# Approximate values from a learned model for possibly hypothetical materials

rhombohedral MgAl2Se4(0001)/chalcopyrite MgGeP2(110) interface by ML-r2SCAN+rVV10 (remark: this method failed a lab check) => separation work 0.20 J m-2
Fm-3m PrN(100) on Pm-3m SrZrO3(100) by ML-r2SCAN+rVV10 (remark: this method failed a lab check) => separation work 1.83 J m-2
Fm-3m LiF(100) on C2/c SrSiO3(10-1) by ML-r2SCAN+rVV10 (remark: this method failed a lab check) => separation work 0.43 J m-2
cubic YB12(100)/tetragonal Li2CN2(101) interface by ML-r2SCAN+rVV10 (remark: this method failed a lab check) => separation work 1.03 J m-2
α-Ga(111)/trigonal GaPO4(10-10) interface by ML-r2SCAN+rVV10 (remark: this method failed a lab check) => separation work 0.64 J m-2
I4/mmm NbPd3(001) on Pm-3m VIr3(100), fit 3 by ML-r2SCAN+rVV10 (remark: this method failed a lab check) => separation work 6.09 J m-2
TiSi2(010) [Cmcm]/cubic BaSnO3(100) interface by ML-r2SCAN+rVV10 (remark: this method failed a lab check) => separation work 2.49 J m-2
Fm-3m PtIn2(111) on I-42d CuBS2(101) by ML-r2SCAN+rVV10 (remark: this method failed a lab check) => separation work 1.11 J m-2
tetragonal Ti5Si4(001)/orthorhombic SrZnO2(100) interface, fit 2 by ML-r2SCAN+rVV10 (remark: this method failed a lab check) => separation work 2.24 J m-2
P213 PtAl(100) on P42/mnm TiO2(100) by ML-r2SCAN+rVV10 (remark: this method failed a lab check) => separation work 1.07 J m-2
cubic SrF2(111)/chalcopyrite CaGeN2(001) interface by ML-r2SCAN+rVV10 (remark: this method failed a lab check) => separation work 0.84 J m-2
cubic RbHgF3(100)/spinel Mg2GeO4(110) interface by ML-r2SCAN+rVV10 (remark: this method failed a lab check) => separation work 2.10 J m-2